According to ML-r2SCAN+rVV10, the (110) surface of Nb$_{2}$VTl (Fm$\bar{3}$m) has an E$_{vac}$ − E$_{F}$ of 4.47 eV. According to ML-DFT (r2SCAN), the amorphous SiO$_{2}$/HfO$_{2}$ interface modified by an oxide layer of 50 at.% Ac and 50 at.% U on a cation basis (remark: a learned potential made the glass; this method failed a lab check; the HfO2 is largely crystalline) has a threshold voltage shift of -0.335 V. According to ML-r2SCANh, Mg$_{2}$Sn$_{3}$O$_{8}$ (C2/m) has an ε(0) of 8.6. At the ML-DFT (r2SCAN) level, RhGa on a Si(110) substrate, with Cl segregation shows an interfacial energy of 0.23 J/m^2. At the ML-DFT (r2SCAN) level, the (100) surface of Cs2RbBiF6 (Fm-3m) shows an IP of 5.53 eV. According to ML-hybrid DFT (HSE06), K$_{3}$ZnCl$_{5}$ (I4/mcm) has an estimated E$_{gap}$ of 5.84 eV. According to ML-DFT (r2SCAN), the (010) surface of Ag2HgSiSe2S2 (Pmn21) has an IP of 5.52 eV. According to ML-DFT (PBEsol), B$_{3}$O$_{3}$N (Pmc2$_{1}$) has a bulk elastic modulus of 257 GPa. At the ML-DFT (r2SCAN) level, CdSiAsP (Cc) shows an α$_{V}$/3 at room temperature of 5.5 10⁻⁶/K. According to ML-r2SCAN+rVV10 with HSE06 band edges, Al(111) deposited on Hf-terminated SrHfO$_{3}$(101) has an n-SBH of 1.87 eV. According to ML-r2SCAN+rVV10, amorphous tantalum-germanium-silicon-selenium (4 at.% Ta, 13 at.% Ge, 7 at.% Si and 76 at.% Se) (remark: a learned potential made the glass) has a material density of 4.13 g/cm3. At the ML-DFT (r2SCAN) level, Rb$_{2}$Hg$_{3}$Se$_{2}$S$_{2}$ (Pbcn) (temperature: 300) shows an average LTC at room temperature excluding isotope scattering, from r2SCAN Boltzmann transport calculations of 0.40 W m-1 K-1.